C₁₃F₂₁NaO₄ in P1 / ML-r²SCAN+SOC / energy separation of the spin-split conduction bands: 0.0 meV